Properties predicted by machine learning (not first-principles results)

Au (100) on GaAs (110) | ML-r²SCAN+rVV10 (remark: this method failed a lab check) | separation work 1.33 J/m^2
MgBeGa (space group #187), (10$\bar{1}$2)-oriented surface | ML-PBEsol | E$_{surf}$ 1.06 J/m^2
amorphous germanium titanium oxide (Ti/(Ge+Ti) = 0.3) | ML-r²SCAN (remark: a learned potential made the glass) | predicted band gap including tail states 3.45 eV
amorphous Si-Al-La-O-N (cation ratio Si:Al:La = 75:23:2, N/(N+O) = 0.36) | an ML model of a learned potential | mass density 2.80 g/cm^3
film of Hf (0001) on Sc-terminated ScB$_2$ (11$\bar{2}$1) (aluminium diboride type) | ML-r²SCAN+rVV10 (remark: this method failed a lab check) | ideal work of separation (W$_{sep}$) 2.93 J/m^2
Mo(110) on ZnTiO3(10−14) (ilmenite structure) | ML-r²SCAN+rVV10 (remark: this method failed a lab check) | ideal work of separation (W$_{sep}$) 2.09 J/m^2
Y$_3$Cr$_2$Mo$_5$O$_{10}$ (space group #156), (11$\bar{2}$0)-oriented surface | ML-RPBE | carbon adsorption energy calculated with the RPBE functional 2.41 eV
Ba$_7$Al$_2$Tl$_3$Sn$_5$ (space group #123), neutral Al vacancy (V$_\text{Al}$), Al-rich conditions | ML-r²SCAN | E$_f$ 0.92 eV
Y$_3$Mn$_2$Ga (space group #123) | ML-r²SCAN | shear modulus 34.7 GPa
VTcN$_4$H$_4$ (space group #51), (001)-oriented surface, from the bulk band edges | ML-r²SCAN | ionization energy 2.88 eV
CaZnTeS (space group #160) | ML-r²SCAN+rVV10 | compression modulus 42.5 GPa
TiN gate on a-HfSiO$_4$, interfacial oxygen 2 nm⁻² | ML-r²SCAN (remark: a learned potential made the glass; this method failed a lab check) | metal gate effective work function 4.59 eV
BaYAgO$_3$ (space group #11), (011)-oriented surface | ML-r²SCAN | E$_{surf}$ 0.70 J/m^2
Sr$_2$In$_2$O$_5$ (space group #28) | ML-HSE06 with spin-orbit coupling where it matters, over all directions | effective mass of electrons 0.34 mₑ
YMg (111)/PdF$_4$ (100) | ML-r²SCAN+rVV10 with HSE06 band edges (remark: this method failed a lab check) | n-type SBH 0.86 eV
Ba$_2$Pa$_2$O$_7$ (space group #74), Ba$_\text{i}$ migration, ion charge: 2, path: the easiest | ML-HSE06 on a learned potential's paths | barrier height for migration 0.96 eV
CuMn2WN4 (space group I-4) | ML-r²SCAN | predicted energy gap 0.08 eV
HfCr$_2$ (space group #167) | ML-r²SCAN | predicted energy gap 0.00 eV
MgIn2C2 (space group P-3m1), Sn on In's site | ML-r²SCAN with HSE06 band edges (remark: further charges may be stable) | trap level E$_t$ − E$_v$ (0/1-) 1.10 eV
SiOS (space group #24) | ML-r²SCAN+rVV10 (remark: without LO-TO splitting) | highest-frequency Γ mode without LO–TO splitting 946 cm^-1
YB$_{12}$ deposited on α-Ga$_2$O$_3$ (11$\bar{2}$0) | ML-r²SCAN | interfacial energy -2.03 J/m^2
ScAu on β-Ga2O3(100) | ML-r²SCAN with HSE06 band edges (remark: this method failed a lab check) | n-type SBH 0.04 eV
amorphous Ti63Pb30Au7 oxide | ML-r²SCAN (remark: a learned potential made the glass) | ε(0) 28.3
Al16C8TeS7 (space group I-4), (102) surface | ML-r²SCAN | E$_{surf}$ 1.45 J/m^2
amorphous As–P–Te–Se (18 at.% As, 18 at.% P, 28 at.% Te and 36 at.% Se) | ML-r²SCAN+rVV10 (remark: a learned potential made the glass) | Young's modulus 17.3 GPa
Au$_2$O$_3$ (100) covered by Ca$_2$SnO$_4$ (010) | ML-r²SCAN+rVV10 with HSE06 band edges | ΔE$_v$ (film relative to the substrate) -0.57 eV
amorphous Sb–P–Se (7 at.% Sb, 16 at.% P and 77 at.% Se) | ML-r²SCAN+rVV10 (remark: a learned potential made the glass) | mass density 4.17 g/cm^3
Y$_2$MnIn$_3$ (space group #194) | ML-r²SCAN | plasma frequency ω$_p$ 2.55 eV
Y$_4$Hf$_4$N$_7$ (space group #164) | ML-r²SCAN | plasma frequency ω$_p$ 3.63 eV
Rb6La2Ho2Se2O7 (space group P-1) | ML-HSE06 (remark: 4f levels left out) | predicted energy gap 3.25 eV
TiPt8 on Si(111), with segregated Se | ML-r²SCAN | interfacial energy -1.27 J/m^2
CH4Co2O7P2 (space group C2/c) | ML-r²SCAN+rVV10 | compression modulus 58 GPa